Estimates for ideal, clean interfaces

a monoclinic MgWO4(110)/rhombohedral SrZrN2(10-14) junction was studied in ML-r2SCAN+rVV10, where its work of separation per unit area equals 1.19 J/m^2.
a TiSi2(010) (Fddd)/cubic BeS(110) junction was studied in ML-r2SCAN+rVV10 (remark: this method failed a lab check: work of separation), where its work of separation per unit area equals 0.76 J/m^2.
Within ML-r2SCAN+rVV10, a B1 MgO(100)/cubic PbSe(110) junction is found to have a work of separation per unit area of 0.48 J/m^2.
P-62m Pd2Si(10-10) on Fm-3m RbCl(110) was studied in ML-r2SCAN+rVV10 (remark: this method failed a lab check: work of separation), where its work of separation per unit area equals 0.57 J/m^2.
an AlB2-type YbSi2(11-20)/hexagonal CdS(10-10) junction was studied in ML-r2SCAN+rVV10 (remark: this method failed a lab check: work of separation), where its work of separation per unit area equals 1 J/m^2.
Within ML-r2SCAN+rVV10, a tetragonal Zr3GeO8(001)/rhombohedral NaYS2(10-14) junction is found to have a work of separation per unit area of 0.89 J/m^2.
Within ML-r2SCAN+rVV10, a cubic CoGa(110)/hexagonal Zr5Al3C(10-10) junction is found to have a work of separation per unit area of 3.49 J/m^2.
a WC-type ZrTe(10-11)/tetragonal NiSi3P4(102) junction was studied in ML-r2SCAN+rVV10 (remark: this method failed a lab check: work of separation), where its work of separation per unit area equals 2.06 J/m^2.
Within ML-r2SCAN+rVV10, a half-Heusler LiAlSi(110)/cubic pyrochlore Ca2Ta2O7(110) junction is found to have a work of separation per unit area of 0.74 J/m^2.
Within ML-r2SCAN+rVV10, Pm-3m TiIr3(100) on Cmcm ZrGe2(010) is found to have a work of separation per unit area of 5.63 J/m^2.
a hexagonal WN(0001)/B2 ThTe(110) junction was studied in ML-r2SCAN+rVV10, where its work of separation per unit area equals 4.15 J/m^2.
a hexagonal Pt2Si3(0001)/rhombohedral TlBiTe2(0001) junction was studied in ML-r2SCAN+rVV10 (remark: this method failed a lab check: work of separation), where its work of separation per unit area equals 0.65 J/m^2.
a marcasite-type NiSb2(010)/orthorhombic InS(101) junction was studied in ML-r2SCAN+rVV10 (remark: this method failed a lab check: work of separation), where its work of separation per unit area equals 0.6 J/m^2.
an orthorhombic ZrSi(010)/anosovite-type Ta3N5(110) junction was studied in ML-r2SCAN+rVV10 (remark: this method failed a lab check: work of separation), where its work of separation per unit area equals 1.74 J/m^2.
Within ML-r2SCAN+rVV10, a tetragonal Ta2Si(101)/face-centered cubic Pt(100) junction is found to have a work of separation per unit area of 5.56 J/m^2.
a Pd(111) coating on W2C(101) (ζ-Fe2N type) was studied in ML-r2SCAN+rVV10 (remark: this method has passed no lab check, and failed one on pairs that react), where its interface separation energy equals 4.27 J/m^2.